# Neural-network predictions for real and hypothetical materials (not calculations)

Compound	Theory	Remark	Band offset VBM(film) − VBM(substrate) [eV]
Sr₂TiO₄(110)/GaF₃(101̄4)	ML-r²SCAN+rVV10 with HSE06 band edges	-	3.77
I4/mmm Ba4Sb2O(001) on Cmcm La3TaO7(001), fit 2	ML-r²SCAN+rVV10 with HSE06 band edges	-	3.34
As₂Te₃(201)/TmN(100)	ML-r²SCAN+rVV10 with HSE06 band edges	4f levels left out	-0.27
PbZrO₃(001)/Si(110), coincidence cell 3	ML-r²SCAN+rVV10 with HSE06 band edges	-	-2.31